Crystal & Symmetry & System & Functional & Remark & Valence band maximum below the vacuum level [eV] \\
\hline
(10-11) NiZrBr6 surface & P-31c & - & ML-r²SCAN+rVV10 & - & 7.03 \\
(110) Ho3AlO6 surface & Cmc2_1 & - & ML-r²SCAN+rVV10 & 4f levels left out & 5.54 \\
Rb6LaSb3 & Immm & (101) surface & ML-r2SCAN & - & 2.15 \\
K3NbO4 & C2/m & (010) surface & ML-r²SCAN+rVV10 & - & 4.07 \\
ZnPdP4O12 & P-31m & (0001) surface & ML-r2SCAN & - & 7.09 \\
(010) olivine-type LiScSiO4 surface & - & - & ML-r2SCAN & - & 6.68 \\
(100) Ag2AlBS4 surface & I-4 & - & ML-r2SCAN & - & 5.90 \\
(321) RbSr2GeO4F surface & I4/mcm & - & ML-r2SCAN & - & 4.78 \\
(010) MnSnO4 surface & Pmn2_1 & - & ML-r²SCAN+U & - & 7.75 \\
(010) CaAcO2Br surface & Cmcm & - & ML-r2SCAN & - & 6.19 \\
(101) KVN2 surface & I-42d & - & ML-r2SCAN & - & 3.06 \\
(01-12) Ge3B7As3N7 surface & P-3 & - & ML-r2SCAN & - & 5.02 \\